Values estimated by a neural network for real and hypothetical materials (not calculations)

1. NiSr$_{2}$Zn in R3m, neutral missing Ni atom, Ni-rich: ML-r2SCAN meta-GGA energy of formation 0.4 eV
2. CaTa in Pm$\bar{3}$m, (310) slab: ML-r2SCAN meta-GGA electron work function 2.8 eV
3. ordered Al$_{1.5}$In$_{4.5}$SnRh$_{6}$ in Cc: ML-DFT-LDA modulus of rigidity 64 GPa
4. Eu2Tl2O5 in P-1: ML-r2SCAN meta-GGA incompressibility 88 GPa
5. GaGeP$_{12}$SnTl$_{3}$ in P1: ML-r2SCAN meta-GGA incompressibility 32 GPa
6. AlGaO$_{3}$ in C2/m, substitutional Fe impurity at the Ga site: ML-DD-RSH-CAM (remark: further charges may be stable) charge-state transition level (0/+) referenced to the VBM 1.5 eV
7. Ba$_{2}$CdPSb in P2$_{1}$/m: ML-r2SCAN+rVV10 isotopically pure average lattice thermal conductivity at 300 K (r2SCAN, BTE) 1.4 W/mK
8. Nd$_{5}$Se$_{4}$ in R$\bar{3}$m, (10$\bar{1}$10) slab: ML-r2SCAN meta-GGA r²SCAN adsorption energy of NH$_{3}$ -1.0 eV
9. W5B18P in P3m1, (01-11) surface: an ML model of the study of adsorption in HSE06 (starting from r2SCAN's structures) E$_{ads}$(H) from HSE06 -1.2 eV
10. C7H7KO6S in P-1, (100) surface, from the bulk band edges: ML-HSE06 hybrid DFT IP 6.4 eV
11. a-Ga–Ge–Te (25 at.% Ga, 21 at.% Ge and 54 at.% Te): ML-r2SCAN+rVV10 (remark: a learned potential made the glass) Young's modulus (Y) 31 GPa
12. AsCa$_{4}$HfS$_{23}$Sc$_{7}$Zr$_{4}$ in P1: ML-r2SCAN meta-GGA incompressibility 57 GPa
13. ZnAl4Sb4Se in R3m, (11-20) surface: ML-r2SCAN+rVV10 IP 5.2 eV
14. Sr0.5Pb0.5Ti0.75Ge0.25O3/LaAl0.75Y0.25O3 on SrZr0.75Sn0.25O3(001): an ML model of a dielectric-dependent hybrid + spin-orbit coupling (remark: this method failed a lab check) ΔE$_{v}$ (Sr$_{0.5}$Pb$_{0.5}$Ti$_{0.75}$Ge$_{0.25}$O$_{3}$ relative to LaAl$_{0.75}$Y$_{0.25}$O$_{3}$) 0.8 eV
15. Al$_{3}$La$_{9}$O$_{4}$Ru$_{6}$Se$_{2}$ in Pmmm: ML-HSE06 hybrid DFT estimated VBM–CBM gap 0.0 eV
16. amorphous Ge39Sb24Si6Te31: ML-HSE06 hybrid DFT (remark: a learned potential made the glass) estimated E$_{gap}$ (excl. tail states) 1.3 eV